Estimated by a model fitted to DFT

Within surrogate r2SCAN+rVV10, Pnma Na2S5(110) on R3c BiFeO3(11-20) is found to have a work of separation of 0.66 J m⁻².
Within surrogate r2SCAN+rVV10, tetragonal MnIr (112) on top of C49 ZrSi₂ (021) is found to have a work of separation of 3.8 J m⁻².
P63/mmc MoS2(0001) on Immm Rb2PtS2(011) was studied in surrogate r2SCAN+rVV10, where its work of separation equals 0.37 J m⁻².
Within surrogate r2SCAN+rVV10, the TiAl (101)–Sc-terminated ScB₂ (0001) (aluminium diboride structure) interface (remark: this method has passed no lab check, and failed one on pairs that react) is found to have a work of separation of 3.08 J m⁻².